| compound | space group | system | theory | IP [eV] |
|---|---|---|---|---|
| triclinic Ca2PbTiSi2O10 | P-1 | (001) face | ML-r²SCAN | 6.71 |